Ba2Mg13Pt3 in I-4, #82, V(Mg)^0 defect, magnesium-rich environment by ML-DFT-r2SCAN -> defect formation enthalpy ΔH_f 0.84 eV
AlO2Rb in Fd-3m, #227, V(O)^0 defect, oxygen-rich environment by ML-DFT-r2SCAN -> defect formation enthalpy ΔH_f 6.64 eV
Sb2Te3 in P63mc, neutral Te vacancy, Te-rich by ML-r²SCAN+rVV10 -> defect formation enthalpy ΔH_f 1.49 eV
Al2O7Rb2Sb2 in P-3m1, #164, V(O)^0 defect, oxygen-rich environment by ML-r²SCAN+rVV10 -> defect formation enthalpy ΔH_f 4.81 eV
YW3 in Fm-3m, neutral Y vacancy, Y-rich by ML-DFT-r2SCAN -> defect formation enthalpy ΔH_f 1.24 eV
NbCrBi in Pnma, neutral Cr vacancy, Cr-rich by ML-DFT-r2SCAN -> defect formation enthalpy ΔH_f 0.15 eV
Ag2AsAuNa4 in Amm2, #38, V(Ag)^0 defect, silver-rich environment by ML-DFT-r2SCAN -> defect formation enthalpy ΔH_f 0.59 eV
BaCrO4 in P21/c, #14, V(Cr)^0 defect, chromium-rich environment by ML-DFT-r2SCAN -> defect formation enthalpy ΔH_f 10.54 eV
NPdZn3 in Pm-3m, #221, V(N)^0 defect, nitrogen-rich environment by ML-DFT-r2SCAN -> defect formation enthalpy ΔH_f 0.36 eV
CsTeTl in Pnma, #62, V(Te)^0 defect, tellurium-rich environment by ML-r²SCAN+D4 -> defect formation enthalpy ΔH_f 2.74 eV
KB3Se5 in P21, neutral Se vacancy, Se-rich by ML-r²SCAN+rVV10 -> defect formation enthalpy ΔH_f 2.21 eV
Al4B2Be3Ir15Zr3 in Fmmm, #69, V(Be)^0 defect, beryllium-rich environment by ML-DFT-r2SCAN -> defect formation enthalpy ΔH_f 2.10 eV